formula, functional, remark, density [g/cm³]
amorphous In56Sn22Zn17Si5 oxide, ML-r2SCAN+rVV10, a learned potential made the glass, 6.45
non-crystalline N17Sc40Zr43, ML-r2SCAN, a learned potential made the glass, 4.94
non-crystalline Mg0.78B0.22O1.11, ML-r2SCAN+rVV10, a learned potential made the glass, 2.83
amorphous Si71B29 oxynitride with 11% N, ML-r2SCAN+rVV10, a learned potential made the glass, 2.16
a-B15Co13Fe62Ta10, ML-r2SCAN, a learned potential made the glass, 9.08
"non-crystalline HfO2-TiO2-ZrO2-Al2O3 (22.7 mol% TiO2, 12.4 mol% ZrO2 and 3.1 mol% Al2O3, balance HfO2)", ML-r2SCAN+rVV10, a learned potential made the glass, 7.59
non-crystalline Hf0.57Zr0.26Al0.17OxNy (N/(N+O) = 0.07), ML-r2SCAN+rVV10, a learned potential made the glass, 7.67
non-crystalline Al0.8Ca0.1B0.1O1.45, ML-r2SCAN+rVV10, a learned potential made the glass, 2.99
amorphous Ni39Hf42N17Zr2, ML-r2SCAN, a learned potential made the glass, 11.82
non-crystalline Si0.81Zr0.19OxNy (N/(N+O) = 0.13), ML-r2SCAN+rVV10, a learned potential made the glass, 2.87
"non-crystalline SiO2-P2O5-Na2O-GeO2 (12.2 mol% P2O5, 9.8 mol% Na2O and 9.8 mol% GeO2, balance SiO2)", ML-r2SCAN+rVV10, a learned potential made the glass, 2.47
non-crystalline Ge0.3Te0.3Se0.4, ML-r2SCAN+rVV10, a learned potential made the glass, 4.72
amorphous Si67Fe24P9 oxide, ML-r2SCAN+rVV10, a learned potential made the glass, 2.65
non-crystalline Hf0.77Mg0.15B0.08O1.81, ML-r2SCAN+rVV10, a learned potential made the glass, 8.42
non-crystalline Ge8S29Te63, ML-r2SCAN+rVV10, a learned potential made the glass, 4.83
amorphous Ba28Sb12Se60, ML-r2SCAN+rVV10, a learned potential made the glass, 5.11
"non-crystalline Ga2O3-ZnO-SnO2-In2O3 (32.1 mol% ZnO, 21.9 mol% SnO2 and 6.6 mol% In2O3, balance Ga2O3)", ML-r2SCAN+rVV10, a learned potential made the glass, 5.74
"non-crystalline La2O3-Al2O3-Sc2O3-ZrO2 (30.9 mol% Al2O3, 18.2 mol% ZrO2 and 10.9 mol% Sc2O3, balance La2O3)", ML-r2SCAN+rVV10, a learned potential made the glass, 5.07
non-crystalline Al18Te82, ML-r2SCAN+rVV10, a learned potential made the glass, 5.25
"non-crystalline HfO2-BaO (26 mol% BaO, balance HfO2)", ML-r2SCAN+rVV10, a learned potential made the glass, 8.04
"non-crystalline ZnO-In2O3-GeO2-SnO2 (18.1 mol% GeO2, 14.7 mol% SnO2 and 13 mol% In2O3, balance ZnO)", ML-r2SCAN+rVV10, a learned potential made the glass, 5.91
non-crystalline Sb41Se21Te38, ML-r2SCAN+rVV10, a learned potential made the glass, 5.67
"non-crystalline B2O3-Al2O3-TiO2-SrO (19.7 mol% Al2O3, 17.1 mol% TiO2 and 12 mol% SrO, balance B2O3)", ML-r2SCAN+rVV10, a learned potential made the glass, 2.59
amorphous Ni56B26Al18, ML-r2SCAN, a learned potential made the glass, 6.86